About these data: all values are estimated by a machine-learned model of the named method and are neither calculated nor measured. Some random noise has been added.

As for the Re–F complex (Re_{Si}–F_{i}) in zinc-blende GeSi (ordered alloy), the pair binding energy (positive if bound) for neutral pair from neutral constituents with surrogate HSE06 hybrid DFT comes out at about 1.3 eV.
At the surrogate HSE06 hybrid DFT level, the pairing energy for neutral defects (> 0 is attractive) for a pair made of a vanadium-for-tin substitution and an interstitial molybdenum atom in α-SnO is 0.9 eV.
Density functional theory with surrogate r2SCAN meta-GGA puts the best-site segregation energy (interface minus semiconductor interior) for S on a host lattice site sitting between the Pd film and the Si(111) surface (remark: an idealized interface) at about -1.6 eV.
In this work, the relaxed work of separation (cost per unit area of detaching the film, with the impurity on the more favourable face) for the CuPd(110)/bixbyite-type In2O3(110) stack with N at an areal density of 5.5 nm^-2 between the layers (remark: this method failed a lab check: a work of adhesion's change between two substrates) at the surrogate r2SCAN+rVV10 level is 0.5 J/m2.
For a Cu–Ru defect pair (Cu_Ge–Ru_Ge) in α-germanium, surrogate HSE06 hybrid DFT gives the E_bind for neutral pair from neutral constituents (positive if bound) as 0.30 eV.
For an interstitial Mn atom located at the Si(100)/LaZn (relaxed from COD 9008827) boundary (remark: an idealized interface), the energy of segregation (dopant at the optimal interface site minus dopant in the semiconductor) expected from surrogate r2SCAN meta-GGA is -1.75 eV.
This section concerns an interface between AlO1.29N0.14 and Si(100) containing the Fe interstitial (remark: an idealized interface; a learned potential made the glass), whose best-site segregation energy (interface minus semiconductor interior) in surrogate r2SCAN meta-GGA is -0.2 eV.
With the surrogate r2SCAN+rVV10 functional, the relaxed work of separation (impurity left on the energetically preferred surface) for Pd(111) on Zr-ended ZrB2(0001) with an amount of Cl equivalent to 3/4 ML trapped beneath the film (remark: this method has passed no lab check, and failed one on pairs that react) works out to about 0.6 J/m2.
Note that the surrogate r2SCAN meta-GGA relaxed adhesion energy (work per area to split the interface, minimized over which surface keeps the impurity) for Pt(001) on Li2O(110) with S impurities at 2.3e14 cm⁻² between them (remark: not checked against measurements) is 1.1 J/m2.
The surrogate r2SCAN meta-GGA data give the segregation energy per dopant atom for Zn on the Si sublattice at the plane of contact between Hf2Ni and Si(100) (remark: an idealized interface) as -2.0 eV.
The work of separation after relaxation that surrogate r2SCAN meta-GGA assigns to a film of Pd(001) on VB(101) with 8.9 O atoms per square nanometre at the interface (remark: not checked against measurements) is 0.23 J/m2.
The predicted neutral-pair binding energy (positive when the pair is more stable than its separate neutral parts) for the Sb_Mo substitutional defect with Sb occupying one Mo site as its nearest neighbour in 1L-MoTe2, using surrogate HSE06 hybrid DFT, is about 1.11 eV.
[surrogate r2SCAN meta-GGA] The minimum segregation energy (interface minus semiconductor interior, at the most favourable site) for the C-on-Si substitution at the interface between Pt2Si and SiGe(100) (remark: an idealized interface) is 1.41 eV.
Applied to the Bi-W pair (Bi$_{Sr}$–W$_{i}$) in tetragonal strontium titanium oxide (#140), surrogate HSE06 hybrid DFT gives the binding energy (positive if they attract) (between neutral defects) as about 1.40 eV.
